| Compound | Symmetry | Theory | Average electron effective mass [m₀] |
|---|---|---|---|
| AgAs(SO4)2 | No. 148 | ML-r2SCAN+U | 0.79 |